Estimates from a network trained on simulations for known or invented materials:

crystal, space group, system, functional, remark, result
NdAgS2, R-3m, T/K = 300, ML-r2SCAN+rVV10, -, isochoric volumetric heat capacity 1.6 MJ/(m³ K)
Pd2NiCa2, C2/m, -, ML-r2SCAN meta-GGA, -, speed of sound (longitudinal) 4.3 km/s
IrOF2, Pca21, -, ML-r2SCAN+rVV10, -, bulk modulus (K) 60 GPa
CeSr2H7, P41212, at 300 K, ML-r2SCAN meta-GGA, -, lattice heat conductivity 5 W m⁻¹ K⁻¹
Al7Au4Y3, C2/m, -, ML-r2SCAN meta-GGA, -, imaginary dielectric function ε2 (interband only) at 0.75 eV 52
InAg2Rh7, P3m1, -, ML-r2SCAN meta-GGA, -, absorptance averaged over the solar spectrum in the opaque limit 25 %
In3Sn, I4/mmm, -, ML-r2SCAN meta-GGA, -, stiffness coefficient c44 7 GPa
ZnAgBSe3, P2/c, "indium-for-zinc substitution, growth conditions giving the lowest defect formation energy", ML-r2SCAN+rVV10 with HSE06 band edges, further charges may be stable, formation energy in the -1 charge state with the Fermi level at the valence band maximum 2.5 eV
Zr3GeO8(001) (I-42m) covered by TaB2(0001) (P6/mmm), -, -, ML-r2SCAN+rVV10 with HSE06 band edges, this method failed a lab check, hole injection barrier 4.5 eV
VTaO5, Pnma, -, ML-r2SCAN meta-GGA, -, stiffness coefficient c44 52 GPa
Ca7Tl2C3SeO9, Pnma, -, ML-r2SCAN meta-GGA, -, Fröhlich coupling constant α for holes 6
Pd3AgFe7Ta, P4/mmm, -, ML-r2SCAN meta-GGA, -, unscreened free-carrier plasma energy ħω_p 4.5 eV